- monolayer WSe2 on CoSi2(111): ML-r2SCAN+rVV10 unrelaxed work of adhesion 0.38 J m⁻²